# Estimates from a network trained on simulations for possibly hypothetical materials

Within an ML model of a learned potential, amorphous Mg0.58Si0.3Zr0.12Ox is found to have a mass density (ρ) of 3.20 g/cm^3.
amorphous Ga–Sb–Se (5 at.% Ga, 10 at.% Sb and 85 at.% Se) was studied in an ML model of a learned potential, where its mass density (ρ) equals 4.46 g/cm^3.
Within an ML model of a learned potential, amorphous Ga–Ge–Sb–S (7 at.% Ga, 48 at.% Ge, 7 at.% Sb and 38 at.% S) is found to have a mass density (ρ) of 4.09 g/cm^3.
Within an ML model of a learned potential, amorphous Ga–Ge–Sb–Se (11 at.% Ga, 12 at.% Ge, 11 at.% Sb and 66 at.% Se) is found to have a mass density (ρ) of 4.54 g/cm^3.
Within an ML model of a learned potential, amorphous Si56Ti35Mg9 oxide is found to have a mass density (ρ) of 2.77 g/cm^3.
Within an ML model of a learned potential, amorphous Si51Sr30Mg10La9 oxide is found to have a mass density (ρ) of 3.55 g/cm^3.
amorphous Se61Ta24Al15 oxide was studied in an ML model of a learned potential, where its mass density (ρ) equals 4.35 g/cm^3.
amorphous Ge0.56Sc0.34Y0.1Ox was studied in an ML model of a learned potential, where its mass density (ρ) equals 3.92 g/cm^3.
Within an ML model of a learned potential, amorphous Te-Y-O-N (cation ratio Te:Y = 69:31, N/(N+O) = 0.29) is found to have a mass density (ρ) of 4.92 g/cm^3.
amorphous Ta-Si-Mg-O-N (cation ratio Ta:Si:Mg = 44:34:22, N/(N+O) = 0.4) was studied in an ML model of a learned potential, where its mass density (ρ) equals 5.60 g/cm^3.
Within an ML model of a learned potential, amorphous Ti59Y28Si13 oxide is found to have a mass density (ρ) of 4.38 g/cm^3.
amorphous SiScOx (Si:Sc = 85:15) was studied in an ML model of a learned potential, where its mass density (ρ) equals 2.33 g/cm^3.
amorphous Ti0.52Al0.28Si0.2Ox was studied in an ML model of a learned potential, where its mass density (ρ) equals 3.43 g/cm^3.
Within an ML model of a learned potential, amorphous Ge-Al-Y-O-N (cation ratio Ge:Al:Y = 44:31:25, N/(N+O) = 0.2) is found to have a mass density (ρ) of 4.09 g/cm^3.
amorphous Al0.48La0.36Si0.16Ox was studied in an ML model of a learned potential, where its mass density (ρ) equals 4.25 g/cm^3.
Within an ML model of a learned potential, amorphous Mg-Si-O-N (cation ratio Mg:Si = 63:37, N/(N+O) = 0.11) is found to have a mass density (ρ) of 2.80 g/cm^3.
Within an ML model of a learned potential, amorphous Ge–Sb–Te–Se (26 at.% Ge, 31 at.% Sb, 32 at.% Te and 11 at.% Se) is found to have a mass density (ρ) of 5.60 g/cm^3.
amorphous Ge8Te92 was studied in an ML model of a learned potential, where its mass density (ρ) equals 5.69 g/cm^3.
Within an ML model of a learned potential, amorphous Ga–Te–Se–S (21 at.% Ga, 13 at.% Te, 50 at.% Se and 16 at.% S) is found to have a mass density (ρ) of 4.40 g/cm^3.
Within an ML model of a learned potential, amorphous Si-La-O-N (cation ratio Si:La = 72:28, N/(N+O) = 0.38) is found to have a mass density (ρ) of 3.94 g/cm^3.
amorphous Si0.53Ta0.43Sr0.04Ox was studied in an ML model of a learned potential, where its mass density (ρ) equals 4.39 g/cm^3.
amorphous Si74Sc17Ti9 oxide was studied in an ML model of a learned potential, where its mass density (ρ) equals 2.42 g/cm^3.
Within an ML model of a learned potential, amorphous Al-Ti-O-N (cation ratio Al:Ti = 86:14, N/(N+O) = 0.05) is found to have a mass density (ρ) of 3.14 g/cm^3.
amorphous Si40La37Ti23 oxynitride with 12% N was studied in an ML model of a learned potential, where its mass density (ρ) equals 4.48 g/cm^3.
Within an ML model of a learned potential, amorphous Ga91La9 oxide is found to have a mass density (ρ) of 4.50 g/cm^3.
amorphous Ga–Ge–S (18 at.% Ga, 21 at.% Ge and 61 at.% S) was studied in an ML model of a learned potential, where its mass density (ρ) equals 3.15 g/cm^3.
Within an ML model of a learned potential, amorphous S50La40Ti10 oxide is found to have a mass density (ρ) of 4.30 g/cm^3.
Within an ML model of a learned potential, amorphous Ta-Ti-O-N (cation ratio Ta:Ti = 77:23, N/(N+O) = 0.4) is found to have a mass density (ρ) of 6.09 g/cm^3.
amorphous Ge–Se–S (10 at.% Ge, 85 at.% Se and 5 at.% S) was studied in an ML model of a learned potential, where its mass density (ρ) equals 3.92 g/cm^3.
Within an ML model of a learned potential, amorphous Ge–Si–S (52 at.% Ge, 14 at.% Si and 34 at.% S) is found to have a mass density (ρ) of 3.49 g/cm^3.
Within an ML model of a learned potential, amorphous SiSrMgOx (Si:Sr:Mg = 91:7:2) is found to have a mass density (ρ) of 2.36 g/cm^3.
Within an ML model of a learned potential, amorphous Ge22Te6Se72 is found to have a mass density (ρ) of 4.06 g/cm^3.